## TaAlSiOx glass (Ta:Al:Si = 73:14:13)
ML-r2SCAN+rVV10 results
remark: a learned potential made the glass
Young's modulus of elasticity: 87 GPa